Estimated by a model fitted to DFT

- LuIr2(111)/Pt2Si3(0001) interface: ML-estimated r2SCAN+rVV10 work of separation W_sep 3.87 J m-2